formula; space group; theory; result
(001)-oriented Sr3Ta2O7 surface; I4/mmm, no. 139; ML-r²SCAN; surface energy 0.78 J/m²
NiTeSe; Pnma; ML-HSE; estimated band gap 0.00 eV